Surrogate-model predictions

P4/mmm CuAu(001) on Pmmn Cu3Al(021) by estimated r2SCAN+rVV10 -> work of separation (WoS) 3.1 J/m²
TiN(001)–NbC(110) interface by estimated r2SCAN+rVV10 (remark: this method has passed no lab check, and failed one on pairs that react) -> interfacial cleavage energy 2.8 J/m²
hexagonal CdS(10-10)/SrMg2Sb2(0001) by estimated r2SCAN+rVV10 -> work of separation (WoS) 0.8 J/m²
ZnO2H2(001)/Si2CN4(100) by estimated r2SCAN+rVV10 -> work of separation (WoS) 1.5 J/m²
Ru(0001)/Na2Se(111) by estimated r2SCAN+rVV10 (remark: this method failed a lab check: work of separation) -> work of separation (WoS) 0.8 J/m²
Cr2AlC(0001)/YCuS2(100) by estimated r2SCAN+rVV10 (remark: this method failed a lab check: work of separation) -> work of separation (WoS) 2.2 J/m²
Ni3Se2(11-20)/trigonal SiO2(01-11) by estimated r2SCAN+rVV10 (remark: this method failed a lab check: work of separation) -> work of separation (WoS) 1.9 J/m²
Fm-3m Al(111) on F-43m CuI(111)A by estimated r2SCAN+rVV10 (remark: this method failed a lab check: work of separation) -> work of separation (WoS) 0.8 J/m²
Fm-3m Au(110) on C2/c GdNbO4(010) by estimated r2SCAN+rVV10 (remark: this method failed a lab check: work of separation) -> work of separation (WoS) 0.6 J/m²
PdSi(111)/hexagonal MoTe2(0001) by estimated r2SCAN+rVV10 (remark: this method failed a lab check: work of separation) -> work of separation (WoS) 0.9 J/m²
LaCuOSe(100)/Sr2NI(10-14) by estimated r2SCAN+rVV10 -> work of separation (WoS) 1 J/m²
P21/c As2S3(010) on I-42d CdSnP2(110) by estimated r2SCAN+rVV10 -> work of separation (WoS) 0.3 J/m²